ML-r2SCAN gives Mo₂HfS₄ [C2/c] a modulus of rigidity of 60 GPa. ML-r2SCAN+rVV10 gives non-crystalline YSiOxNy (Y:Si = 95:5, O:N = 35:65) (remark: a learned potential made the glass) a modulus of elasticity in tension of 105 GPa. ML-r2SCAN on a learned potential's paths predicts that migration of the Al vacancy in AlIn₃O₆ [Pnma] (ion charge: 2, path: the easiest) has a diffusion energy barrier of 2.69 eV. ML-r2SCAN predicts that HAsO3 [C2/c] has an effective mass of electrons of 0.50 m_0.